Machine-learning estimates, not calculations

formula; functional; work of separation [J/m2]
Bi₂O₂Se (101) [I4/mmm] with a LiC (101) [Immm] overlayer; ML-predicted r2SCAN+rVV10; 0.56